The (310) surface of Ti5N4 in I4/m was studied in ML-r²SCAN, where its work function equals 2.95 eV.